Approximate values from a learned model for materials that may not exist (not first-principles results):

ML-HSE06 hybrid DFT run on SnAsP (space group P4₃2₁2) finished: estimated VBM–CBM gap = 1.2 eV